Neural-network predictions for known or invented materials (not calculations).

With ML-r²SCAN+rVV10 with HSE06 band edges, we obtain for a Fe (110) contact to ML GaSe (remark: this method failed a lab check) a Schottky barrier height for electrons of 0.8 eV.
With ML-r²SCAN, we obtain for glassy 63.9SiO$_2$-23.1Al$_2$O$_3$-12.9Ta$_2$O$_5$ (mol%) (remark: a learned potential made the glass) a predicted band gap including tail states of 3.8 eV.